Output of a DFT surrogate

1. orthorhombic Ba₂NbN₃ (Cmc2₁): ML-r²SCAN DOS effective mass m*_DOS (holes) 5.5 m_e
2. orthorhombic K₂ZrBi₂ (Ibam): ML-r²SCAN+rVV10 DOS effective mass m*_DOS (holes) 1.01 m_e
3. KRbBa3H6F2 (R-3m): ML-r²SCAN DOS effective mass m*_DOS (holes) 1.78 m_e
4. triclinic Se₁₆H₂₀Ir₂OS (P-1): ML-r²SCAN+rVV10 DOS effective mass m*_DOS (holes) 4.7 m_e
5. monoclinic C₅H₁₃BrN₂O₂S (P2₁/m): ML-r²SCAN+rVV10 DOS effective mass m*_DOS (holes) 10.7 m_e
6. monoclinic Sn₃Ag₂Te₄ (C2/m): ML-r²SCAN+rVV10 DOS effective mass m*_DOS (holes) 0.44 m_e
7. triclinic C₁₄H₁₄S₂ (P-1): ML-r²SCAN+rVV10 DOS effective mass m*_DOS (holes) 5.8 m_e
8. monoclinic C₁₂H₁₀Cl₂N₂ (P2₁/c): ML-r²SCAN+rVV10 DOS effective mass m*_DOS (holes) 7.7 m_e
9. tetragonal CsGaPH (I4/mmm): ML-r²SCAN DOS effective mass m*_DOS (holes) 2.51 m_e
10. monoclinic AuGeF₅ (C2/c): ML-r²SCAN DOS effective mass m*_DOS (holes) 10.8 m_e
11. rhombohedral Al₁₀Ga₇Sb₁₃As₄ (R3): ML-r²SCAN+rVV10 DOS effective mass m*_DOS (holes) 0.95 m_e
12. orthorhombic Dy₂NF₃ (Ibam): ML-r²SCAN DOS effective mass m*_DOS (holes) 4.1 m_e